Learned estimates of DFT results for materials that may not exist (not calculations)

When substitutional indium on the cadmium site in Cd4TeSe2S (space group I-42m) is calculated with ML-r2SCAN+rVV10 with HSE06 band edges (remark: further charges may be stable), the (1+/0) level relative to the valence band maximum is 1.52 eV.

When an arsenic monovacancy in In3AlAs4 (space group Cm) is calculated with ML-DD-RSH-CAM (remark: further charges may be stable), the (1+/0) level relative to the valence band maximum is 0.87 eV.

When substitutional indium on the tin site in Al2Sn(BO3)2F2 (space group I4_1/amd) is calculated with ML-DFT-HSE06 (remark: further charges may be stable), the (1+/0) level relative to the valence band maximum is 0.78 eV.

We ran ML-DFT-HSE06 on interstitial H in C9H11ClN6O2 (space group P21) (remark: further charges may be stable) and found that its (1+/0) level relative to the valence band maximum is 2.27 eV.

When a native lithium interstitial in Li2BaCaP2 (space group P-3m1) is calculated with ML-DFT-HSE06 (remark: further charges may be stable), the (1+/0) level relative to the valence band maximum is 1.28 eV.

When a silicon monovacancy in BaSi6N8 (space group Imm2) is calculated with ML-r2SCAN with HSE06 band edges (remark: further charges may be stable), the (1+/0) level relative to the valence band maximum is 0.99 eV.

We ran ML-DD-RSH-CAM on strontium on the magnesium site in Sr2MgN2 (space group I4/mmm) (remark: further charges may be stable) and found that its (1+/0) level relative to the valence band maximum is 0.58 eV.

When substitutional silicon on the gallium site in Zr3Be2Ga2N4O5 (space group Pca2_1) is calculated with ML-r2SCAN with HSE06 band edges (remark: further charges may be stable), the (1+/0) level relative to the valence band maximum is 3.00 eV.

We ran ML-DFT-HSE06 on substitutional fluorine on the selenium site in SiSeS (space group C2/m) (remark: further charges may be stable) and found that its (1+/0) level relative to the valence band maximum is 1.49 eV.

We ran ML-r2SCAN+rVV10 with HSE06 band edges on hydrogen at an interstitial site in Be2Se7Cl6 (space group Pnnm) (remark: further charges may be stable) and found that its (1+/0) level relative to the valence band maximum is 1.00 eV.

When substitutional cerium on the lithium site in CsLiLa2Se4 (space group Cmcm) is calculated with ML-r2SCAN+rVV10 with HSE06 band edges (remark: further charges may be stable), the (1+/0) level relative to the valence band maximum is 2.43 eV.

When vanadium on the rubidium site in RbVF3 (space group P6_3/mmc) is calculated with ML-DFT-HSE06 (remark: further charges may be stable), the (1+/0) level relative to the valence band maximum is 2.29 eV.

When sulfur on the indium site in In3Mo2WAu3S12 (space group P-1) is calculated with ML-DD-RSH-CAM (remark: further charges may be stable), the (1+/0) level relative to the valence band maximum is 0.38 eV.

We ran ML-DFT-HSE06 on interstitial H in NaCuCO3 (space group P21/c) (remark: further charges may be stable) and found that its (1+/0) level relative to the valence band maximum is 0.55 eV.

When bismuth on the silver site in AgCuBiSiSe4 (space group P2_1) is calculated with ML-DFT-HSE06 (remark: further charges may be stable), the (1+/0) level relative to the valence band maximum is 1.05 eV.

When a tellurium monovacancy in CsErZnTe3 (space group Cmcm) is calculated with ML-r2SCAN+rVV10 with HSE06 band edges (remark: further charges may be stable; 4f levels left out), the (1+/0) level relative to the valence band maximum is 0.71 eV.

We ran ML-DFT-HSE06 on selenium on the zinc site in MgZn2Se3 (space group Cc) (remark: further charges may be stable) and found that its (1+/0) level relative to the valence band maximum is 0.73 eV.

We ran ML-DD-RSH-CAM on interstitial O in SrSiO3 (space group P212121) (remark: further charges may be stable) and found that its (1+/0) level relative to the valence band maximum is 2.73 eV.

When As on Cs's site in CsTh2As3 (space group P-6m2) is calculated with ML-DFT-HSE06 (remark: further charges may be stable), the (1+/0) level relative to the valence band maximum is 0.51 eV.

We ran ML-r2SCAN with HSE06 band edges on substitutional zinc on the phosphorus site in RhSbP (space group P2_1/c) (remark: further charges may be stable) and found that its (1+/0) level relative to the valence band maximum is 0.04 eV.

We ran ML-r2SCAN with HSE06 band edges on hydrogen at an interstitial site in V2O3(SeO4)2 (space group C2/c) (remark: further charges may be stable) and found that its (1+/0) level relative to the valence band maximum is 2.43 eV.

When hydrogen at an interstitial site in strontium thiocyanate (Sr(SCN)2) (space group C2/c) is calculated with ML-DD-RSH-CAM (remark: further charges may be stable), the (1+/0) level relative to the valence band maximum is 3.22 eV.

We ran ML-DFT-HSE06 on phosphorus on the aluminum site in AlGaP2 (space group P-4m2) (remark: further charges may be stable) and found that its (1+/0) level relative to the valence band maximum is 1.46 eV.

When interstitial O in NiGe2O5 (space group Cmcm) is calculated with ML-DFT-HSE06 (remark: further charges may be stable), the (1+/0) level relative to the valence band maximum is 1.05 eV.

When substitutional antimony on the titanium site in zirconium titanate (ZrTiO4) (space group Cmmm) is calculated with ML-r2SCAN with HSE06 band edges (remark: further charges may be stable), the (1+/0) level relative to the valence band maximum is 3.41 eV.

We ran ML-r2SCAN with HSE06 band edges on a sodium monovacancy in NaBa2AlO4 (space group P2_13) (remark: further charges may be stable) and found that its (1+/0) level relative to the valence band maximum is 0.66 eV.

When a native oxygen interstitial in ErAl3O6 (space group Ia-3) is calculated with ML-DFT-HSE06 (remark: further charges may be stable; 4f levels left out), the (1+/0) level relative to the valence band maximum is 0.86 eV.

When a native selenium interstitial in ZnCrGaSe4 (space group R3m) is calculated with ML-DD-RSH-CAM (remark: further charges may be stable), the (1+/0) level relative to the valence band maximum is 0.50 eV.

When substitutional sulfur on the arsenic site in Ti2Ir2BiAs (space group Pm) is calculated with ML-r2SCAN with HSE06 band edges (remark: further charges may be stable), the (1+/0) level relative to the valence band maximum is 1.17 eV.

We ran ML-DD-RSH-CAM on substitutional nitrogen on the sulfur site in iridium disulfide (IrS2) (space group Pnma) (remark: further charges may be stable) and found that its (1+/0) level relative to the valence band maximum is 0.13 eV.

We ran ML-DFT-HSE06 on hydrogen on the chlorine site in K5HCl4 (space group R-3m) (remark: further charges may be stable) and found that its (1+/0) level relative to the valence band maximum is 1.48 eV.

We ran ML-DFT-HSE06 on substitutional lanthanum on the hafnium site in Hf3GeO8 (space group I-42m) (remark: further charges may be stable) and found that its (1+/0) level relative to the valence band maximum is 0.59 eV.